Task: estimate the ML-r2SCAN meta-GGA result for Lu2CuAu3 (Fmmm).
Answer: lead of parallel spins over the best other order 2 meV per magnetic atom

Task: estimate the ML-optB88-vdW result for Cu2NpCl6 (R-3).
Answer: lead of parallel spins over the best other order 1 meV per magnetic atom